These calculated values have been blurred a little, so none is exact

Task: estimate the approximate HSE06 result for hydrogen in an interstitial position next to sodium substituting for zinc in ZnO (remark: a level of Na_Zn may be missing).
Answer: binding energy (positive if they attract) (between neutral defects) 3.5 eV

Q: What does approximate HSE06 give for Mg on In's site next to Zn on In's site in bixbyite In2O3 (space group Ia-3)?
A: The transition level above valence band (0/-2) is 1.87 eV.